Surrogate-model predictions

Q: What does ML-HSE06 give for the Ge_Zn–Cr_i complex in B4 ZnO?
A: The binding energy (p-type limit, EF = Ev, positive if bound) is -2.23 eV.

Q: What does ML-predicted HSE06 give for Ca on Zn's site next to Ta on Ga's site in InGaZnO4 (P2/m) (an ordered alloy)?
A: The binding energy (n-type limit, EF = Ec, positive if bound) is 0.15 eV.

Q: What does ML-estimated HSE06 give for C on O's site next to Ca on Sn's site in rutile SnO2 (P42/mnm)?
A: The binding energy (n-type limit, EF = Ec, positive if bound) is 1.38 eV.

Task: estimate the ML-HSE06 result for a vacancy of Si next to interstitial K in 4H-SiC (P63mc).
Answer: binding energy (V_Si (q = -3) + K_i (q = +1) ⇌ (V_Si-K_i) (q = -2), positive if bound) 3.38 eV

Q: What does ML-predicted HSE06 give for La on Ga's site next to interstitial Be in beta-Ga2O3 (C2/m)?
A: The binding energy (neutral defects, positive if bound) is 0.22 eV.

Q: What does estimated HSE06 give for the Cd_In–Li_i complex in CuAu-I ordered In0.5Ga0.5As (#115) (ordered alloy)?
A: The binding energy (Cd_In (q = -1) + Li_i (q = +1) ⇌ (Cd_In-Li_i) (q = 0), positive if bound) is 0.38 eV.

Q: What does ML-estimated HSE06 give for the Se_N–Co_i complex in α-GaN?
A: The binding energy (Se_N (q = +1) + Co_i (q = +1) + 2 e⁻ ⇌ (Se_N-Co_i) (q = 0), positive if bound) is -0.47 eV.

Q: What does ML-estimated HSE06 give for Li on Ge's site next to Y on Ge's site in rutile GeO2 (P42/mnm)?
A: The binding energy (neutral defects, positive if bound) is 2 eV.

Task: estimate the estimated HSE06 result for the Sr_Hf–Fe_i complex in monoclinic HfO2 (#14).
Answer: binding energy (Sr_Hf (q = -2) + Fe_i (q = +3) ⇌ (Sr_Hf-Fe_i) (q = +1), positive if bound) 1.96 eV

Task: estimate the ML-HSE06 result for the Se_P–H_i complex in zinc-blende GaP.
Answer: binding energy (neutral defects, positive if bound) 2.08 eV

Q: What does ML-HSE06 give for the Zn_Si–Mn_i complex in sinoite (Si2N2O)?
A: The binding energy (Zn_Si (q = -2) + Mn_i (q = 0) ⇌ (Zn_Si-Mn_i) (q = -2), positive if bound) is 0.54 eV.

Task: estimate the ML-HSE06 result for the B_C–H_i complex in C (#227).
Answer: binding energy (B_C (q = -1) + H_i (q = 0) ⇌ (B_C-H_i) (q = -1), positive if bound) -0.21 eV

Task: estimate the ML-predicted HSE06 result for F on O's site next to Mg on Hf's site in HfSiO4 (I41/amd).
Answer: binding energy (F_O (q = +1) + Mg_Hf (q = -2) ⇌ (F_O-Mg_Hf) (q = -1), positive if bound) 1.37 eV

Q: What does ML-predicted HSE06 give for the Ti_Al–Fe_i complex in 2H-AlN?
A: The binding energy (Ti_Al (q = +1) + Fe_i (q = +1) ⇌ (Ti_Al-Fe_i) (q = +2), positive if bound) is -0.45 eV.

Task: estimate the ML-HSE06 result for the Na_Ga–Zr_Ga complex in ZB GaAs.
Answer: binding energy (Na_Ga (q = -2) + Zr_Ga (q = +1) ⇌ (Na_Ga-Zr_Ga) (q = -1), positive if bound) 0.61 eV

Task: estimate the ML-HSE06 result for the Al_Hf–F_i complex in ordered Hf0.5Zr0.5O2 (#7) (ordered alloy).
Answer: binding energy (Al_Hf (q = 0) + F_i (q = 0) ⇌ (Al_Hf-F_i) (q = 0), positive if bound) 1.48 eV